Surrogate-model predictions

estimated r2SCAN+rVV10 gives the cubic ScPtSb(110)/trigonal MgBe₂N₂(0001) interface a W_sep of 0.65 J/m².